Within ML-r²SCAN+rVV10, non-crystalline Hf–Si–B–O–N (27.2 at.% Hf, 6.3 at.% Si, 5.9 at.% B, 30.3 at.% O and 30.3 at.% N) (remark: a learned potential made the glass) is found to have a material density of 8.1 g cm⁻³.
amorphous Ge51Al33Zr11Nb5 oxynitride with 7% N was studied in ML-r²SCAN+rVV10 (remark: a learned potential made the glass), where its material density equals 4.2 g cm⁻³.
Within ML-DFT-r2SCAN, a-ZrTiB (atomic ratio Zr:Ti:B = 50:38:12) (remark: a learned potential made the glass) is found to have a material density of 5.7 g cm⁻³.
Within ML-DFT-r2SCAN, amorphous Fe65B27Ta8 (remark: a learned potential made the glass) is found to have a material density of 8.5 g cm⁻³.
amorphous Ge21Te69Se10 was studied in ML-r²SCAN+rVV10 (remark: a learned potential made the glass), where its material density equals 5.3 g cm⁻³.
non-crystalline Al–Sr–O (24.6 at.% Al, 19.3 at.% Sr and 56.1 at.% O) was studied in ML-r²SCAN+rVV10 (remark: a learned potential made the glass), where its material density equals 3.7 g cm⁻³.
Within ML-r²SCAN+rVV10, non-crystalline K–Te–Ti–O (19.4 at.% K, 15.9 at.% Te, 7.7 at.% Ti and 57 at.% O) (remark: a learned potential made the glass) is found to have a material density of 4.0 g cm⁻³.
amorphous Ti64Bi27W9 oxide was studied in ML-r²SCAN+rVV10 (remark: a learned potential made the glass), where its material density equals 5.8 g cm⁻³.
non-crystalline Si–Ge–Ta–O (19.4 at.% Si, 10.5 at.% Ge, 3 at.% Ta and 67.2 at.% O) was studied in ML-r²SCAN+rVV10 (remark: a learned potential made the glass), where its material density equals 3.1 g cm⁻³.
non-crystalline La–W–O–N (22.1 at.% La, 12.4 at.% W, 55.7 at.% O and 9.8 at.% N) was studied in ML-r²SCAN+rVV10 (remark: a learned potential made the glass), where its material density equals 6.6 g cm⁻³.
Within ML-r²SCAN+rVV10, non-crystalline Y–La–O (28.8 at.% Y, 11.2 at.% La and 60 at.% O) (remark: a learned potential made the glass) is found to have a material density of 5.4 g cm⁻³.
amorphous Co64B28P8 oxide was studied in ML-r²SCAN+rVV10 (remark: a learned potential made the glass), where its material density equals 4.1 g cm⁻³.
non-crystalline Hf–Al–Ti–O (20.6 at.% Hf, 13.5 at.% Al, 1.4 at.% Ti and 64.4 at.% O) was studied in ML-r²SCAN+rVV10 (remark: a learned potential made the glass), where its material density equals 7.3 g cm⁻³.
non-crystalline Bi–Al–Y–O (22.8 at.% Bi, 11.2 at.% Al, 6 at.% Y and 60 at.% O) was studied in ML-r²SCAN+rVV10 (remark: a learned potential made the glass), where its material density equals 6.9 g cm⁻³.
Within ML-r²SCAN+rVV10, non-crystalline GeAsTeSe (atomic ratio Ge:As:Te:Se = 10:14:49:27) (remark: a learned potential made the glass) is found to have a material density of 5.1 g cm⁻³.
non-crystalline Si–Ba–O–N (25.5 at.% Si, 14.9 at.% Ba, 47.1 at.% O and 12.5 at.% N) was studied in ML-r²SCAN+rVV10 (remark: a learned potential made the glass), where its material density equals 3.9 g cm⁻³.
Within ML-r²SCAN+rVV10, amorphous S79Y11B10 oxide (remark: a learned potential made the glass) is found to have a material density of 3.0 g cm⁻³.
Within ML-r²SCAN+rVV10, non-crystalline InAsSe (atomic ratio In:As:Se = 32:35:33) (remark: a learned potential made the glass) is found to have a material density of 5.6 g cm⁻³.
amorphous Ir72P15B13 was studied in ML-DFT-r2SCAN (remark: a learned potential made the glass), where its material density equals 15.4 g cm⁻³.
Within ML-DFT-r2SCAN, a-CoTi (atomic ratio Co:Ti = 95:5) (remark: a learned potential made the glass) is found to have a material density of 8.7 g cm⁻³.
Within ML-r²SCAN+rVV10, non-crystalline Si–B–La–O–N (22.4 at.% Si, 12.6 at.% B, 4.3 at.% La, 41.9 at.% O and 18.8 at.% N) (remark: a learned potential made the glass) is found to have a material density of 2.9 g cm⁻³.
Within ML-r²SCAN+rVV10, non-crystalline Al–Bi–O (21.2 at.% Al, 18.8 at.% Bi and 60 at.% O) (remark: a learned potential made the glass) is found to have a material density of 6.3 g cm⁻³.
Within ML-r²SCAN+rVV10, non-crystalline Nb–W–La–P–O (12 at.% Nb, 11.2 at.% W, 3.4 at.% La, 1.4 at.% P and 72.1 at.% O) (remark: a learned potential made the glass) is found to have a material density of 4.8 g cm⁻³.
non-crystalline Al–Si–P–O (31.4 at.% Al, 5.4 at.% Si, 1.5 at.% P and 61.7 at.% O) was studied in ML-r²SCAN+rVV10 (remark: a learned potential made the glass), where its material density equals 3.0 g cm⁻³.
non-crystalline Te–Nb–Ti–O (18.4 at.% Te, 9.8 at.% Nb, 3.5 at.% Ti and 68.3 at.% O) was studied in ML-r²SCAN+rVV10 (remark: a learned potential made the glass), where its material density equals 5.1 g cm⁻³.
Within ML-DFT-r2SCAN, amorphous Co82O7Si11 (remark: a learned potential made the glass) is found to have a material density of 8.1 g cm⁻³.
non-crystalline Sn–In–Si–O (17 at.% Sn, 17 at.% In, 2.2 at.% Si and 63.8 at.% O) was studied in ML-r²SCAN+rVV10 (remark: a learned potential made the glass), where its material density equals 6.5 g cm⁻³.
a-FeBP (atomic ratio Fe:B:P = 67:27:6) was studied in ML-DFT-r2SCAN (remark: a learned potential made the glass), where its material density equals 7.0 g cm⁻³.
Within ML-r²SCAN+rVV10, amorphous Mg75Co25 oxide (remark: a learned potential made the glass) is found to have a material density of 3.6 g cm⁻³.
amorphous Ti82N18 was studied in ML-DFT-r2SCAN (remark: a learned potential made the glass), where its material density equals 4.7 g cm⁻³.
amorphous Y78Bi18Ge4 oxide was studied in ML-r²SCAN+rVV10 (remark: a learned potential made the glass), where its material density equals 5.9 g cm⁻³.
Within ML-r²SCAN+rVV10, amorphous Al64La15Zr11Ti10 oxide (remark: a learned potential made the glass) is found to have a material density of 4.2 g cm⁻³.